Estimates for ideal, clean interfaces

formula	functional	remark	separation work [J/m2]
SiC(111)A [F-43m]/rhombohedral double perovskite Ba2BiSbO6(10-11)	ML-estimated r2SCAN+rVV10	-	2.66
cubic TaC(100)/B1 ErAs(100)	ML-estimated r2SCAN+rVV10	-	1.25
tetragonal HfSiS(001)/cubic ZrO2(111)	ML-estimated r2SCAN+rVV10	this method failed a lab check: work of separation	0.37
tetragonal FePt(100)/tetragonal YSi2(103)	ML-estimated r2SCAN+rVV10	-	3.5
cubic V3Ge(110)/orthorhombic Ba2ZnSb2(010)	ML-estimated r2SCAN+rVV10	this method failed a lab check: work of separation	1.7
tetragonal NbTe4(100)/inverse perovskite Ti3InN(100)	ML-estimated r2SCAN+rVV10	-	1.91
skutterudite IrAs3(110)/antifluorite K2Te(110)	ML-estimated r2SCAN+rVV10	-	0.9
I4/mcm AgAuF4(110) on Fm-3m SnTe(110)	ML-estimated r2SCAN+rVV10	-	0.96
Cmc21 SrBi2Ta2O9(100) on Fd-3m MgAl2O4(100)	ML-estimated r2SCAN+rVV10	-	3.83
pyrochlore Bi2Ir2O7(111)/A15 Nb3Au(111)	ML-estimated r2SCAN+rVV10	-	4.5
Fd-3m YNi2(100) on P-3m1 HfTe2(0001)	ML-estimated r2SCAN+rVV10	-	1.45
face-centered cubic Al(110)/monoclinic MgV2O6(001)	ML-estimated r2SCAN+rVV10	this method failed a lab check: work of separation	1.11